Machine-learning estimates, not calculations

{"compound": "Fm-3m LaS(100) on I-42d CuGaTe2(110)", "method": "ML-predicted r2SCAN+rVV10", "remark": "this method failed a lab check: work of separation", "separation work [J/m²]": 1.1}
{"compound": "BaSnO3(100) deposited on Ag2SiS3(001)", "method": "ML-predicted r2SCAN+rVV10", "separation work [J/m²]": 0.7}
{"compound": "I-43d Y2C3(100) on Im-3m Ta(110)", "method": "ML-predicted r2SCAN+rVV10", "separation work [J/m²]": 3.2}
{"compound": "ZrMo2(100) deposited on Ni(100)", "method": "ML-predicted r2SCAN+rVV10", "separation work [J/m²]": 4.7}
{"compound": "La(001) on Si-ended RuSi(111) (caesium chloride structure)", "method": "ML-predicted r2SCAN+rVV10", "remark": "this method has passed no lab check, and failed one on pairs that react", "ideal work of separation (W_sep) [J/m²]": 3.5}
{"compound": "AuSn(0001) deposited on Cu3Sn(021)", "method": "ML-predicted r2SCAN+rVV10", "separation work [J/m²]": 2}
{"compound": "Hf2Si(001) deposited on Ag2F(10-10)", "method": "ML-predicted r2SCAN+rVV10", "separation work [J/m²]": 3.9}
{"compound": "Sn(100) deposited on NaInSe2(01-12)", "method": "ML-predicted r2SCAN+rVV10", "remark": "this method failed a lab check: work of separation", "separation work [J/m²]": 0.4}